Values estimated by a neural network for real and hypothetical materials (not first-principles results)

When Nb2Ni5Pt17 (F-43m) is calculated with ML-DFT-r2SCAN, the longitudinal speed of sound is 4.54 km/s.
When Mg2CrCu4Si4 (Immm) is calculated with ML-DFT-r2SCAN, the longitudinal speed of sound is 6.29 km/s.
We ran ML-DFT-r2SCAN on BaSiF6 (R-3m) and found that its longitudinal speed of sound is 4.78 km/s.
We ran ML-DFT-r2SCAN on CaPtMo4 (P-6m2) and found that its longitudinal speed of sound is 5.26 km/s.
We ran ML-r²SCAN+U on SrTi3O4 (P-3m1) and found that its longitudinal speed of sound is 7.63 km/s.
We ran ML-r²SCAN+U on SrLi3(TiO3)4 (P1) and found that its longitudinal speed of sound is 7.23 km/s.
We ran ML-r²SCAN+rVV10 on Sn2H5TlTe (P2_1/c) and found that its longitudinal speed of sound is 2.07 km/s.
We ran ML-r²SCAN+rVV10 on CdSnSbAs (Cc) and found that its longitudinal speed of sound is 3.75 km/s.